Machine-learning estimates, not calculations

Formula; Functional; Remark; Result
V (110) on a N-terminated Ti3AlN (001) substrate; surrogate r2SCAN+rVV10; this method has passed no lab check, and failed one on pairs that react; separation work 3.98 J/m²
hexagonal CrSi2 (10-10) deposited on cubic PbS (100); surrogate r2SCAN+rVV10; -; ideal work of separation (W_sep) 1.72 J/m²
Pm-3n Mo3Ga(110) on Fm-3m RbBr(100); surrogate r2SCAN+rVV10; this method failed a lab check: work of separation; ideal work of separation (W_sep) 0.67 J/m²
cubic TiW (110) [bcc (110)] deposited on hexagonal TiB2 (10-12); surrogate r2SCAN+rVV10; -; ideal work of separation (W_sep) 4.88 J/m²
hexagonal Ta4AlC3 (0001) deposited on trigonal SrMg2As2 (0001); surrogate r2SCAN+rVV10; this method failed a lab check: work of separation; ideal work of separation (W_sep) 1.79 J/m²
tetragonal Pb2ZrTiO6 (110) [perovskite (100)] deposited on tetragonal CdSnP2 (100); surrogate r2SCAN+rVV10; -; ideal work of separation (W_sep) 0.59 J/m²
rhombohedral Sb (01-15) deposited on tetragonal VNi3 (112); surrogate r2SCAN+rVV10; -; ideal work of separation (W_sep) 2.26 J/m²
orthorhombic YGe3 (010) deposited on tetragonal TiAl3 (001); surrogate r2SCAN+rVV10; -; ideal work of separation (W_sep) 4.24 J/m²
β-Co (111) deposited on hexagonal Pd2Ge (11-21); surrogate r2SCAN+rVV10; -; ideal work of separation (W_sep) 3.28 J/m²
Cr (110) on a MgF2 (100) substrate; surrogate r2SCAN+rVV10; this method failed a lab check: a work of adhesion's change between two substrates; separation work 0.59 J/m²
cubic TlBr (110) deposited on hexagonal AlN (0001)B; surrogate r2SCAN+rVV10; -; ideal work of separation (W_sep) 1.19 J/m²
orthorhombic PdGe (011) deposited on Cu3Au-type NbIr3 (100); surrogate r2SCAN+rVV10; -; ideal work of separation (W_sep) 3.55 J/m²
Ce (111) on a NbN (110) substrate; surrogate r2SCAN+rVV10; this method has passed no lab check, and failed one on pairs that react; separation work 3.59 J/m²
cubic LiBr (100) deposited on cubic CaO (100); surrogate r2SCAN+rVV10; -; ideal work of separation (W_sep) 0.36 J/m²
hexagonal Nb2AlC (0001) deposited on anti-ThCr2Si2-type La2BiO2 (103); surrogate r2SCAN+rVV10; -; ideal work of separation (W_sep) 2.32 J/m²
cubic Ir3Ge7 (110) deposited on tetragonal Ni3P (110); surrogate r2SCAN+rVV10; -; ideal work of separation (W_sep) 2.3 J/m²
Fm-3m NiSi2(111) on F-43m ZnS(110); surrogate r2SCAN+rVV10; this method failed a lab check: work of separation; ideal work of separation (W_sep) 0.74 J/m²
cubic KBr (100) deposited on sillenite-type Bi12SiO20 (100); surrogate r2SCAN+rVV10; -; ideal work of separation (W_sep) 0.4 J/m²
B1 HoS (100) deposited on cubic SrMg (100); surrogate r2SCAN+rVV10; -; ideal work of separation (W_sep) 1.02 J/m²
trigonal V6C5 (0001) deposited on tetragonal Nb5Ge3 (110); surrogate r2SCAN+rVV10; -; ideal work of separation (W_sep) 5.3 J/m²
monoclinic MgWO4 (010) deposited on zircon-type CaCrO4 (101); surrogate r2SCAN+rVV10; -; ideal work of separation (W_sep) 0.66 J/m²
β-Mn-type Mo3Al2C (100) deposited on cubic RbCl (100); surrogate r2SCAN+rVV10; this method failed a lab check: work of separation; ideal work of separation (W_sep) 0.66 J/m²
hexagonal Nb3S4 (11-20) deposited on chalcopyrite CaGeN2 (100); surrogate r2SCAN+rVV10; this method failed a lab check: work of separation; ideal work of separation (W_sep) 1.81 J/m²
rhombohedral RbDyS2 (0001) deposited on wurtzite CuI (10-10); surrogate r2SCAN+rVV10; -; ideal work of separation (W_sep) 0.3 J/m²